TiNb₂O₆ in P4₂/mnm; ML-r2SCAN+U; hole effective mass 2.4 m0
KTeSe₃ in P2₁/c, neutral Se vacancy defect, selenium chemical potential at its upper limit; ML-r2SCAN+rVV10; formation energy E_f 0.4 eV
monolayer WSSe (S side down) on Ni(110); ML-r2SCAN+rVV10; rigid work of separation 1.5 J m⁻²
film of Au(111) on MoN(101̄0); ML-r2SCAN+rVV10 (remark: this method failed a lab check); interface separation energy 1.7 J m⁻²
Ba2Y2O5 in C2/m; ML-r2SCAN; static dielectric constant κ 17
ZnInAsTe in I2₁2₁2₁; ML-r2SCAN and r2SCAN+rVV10; high-frequency relative permittivity 10
amorphous SiO2/HfO2 with an oxide layer of 75% Be and 25% Tl; ML-r2SCAN (remark: a learned potential made the glass; this method failed a lab check; the HfO2 is largely crystalline); threshold voltage shift ΔV_th -0.30 V
Hf3PdN in Cmcm, Pd and Hf on each other's sites, charge: 0; ML-r2SCAN; antisite pair formation energy (nearby sites) 3.1 eV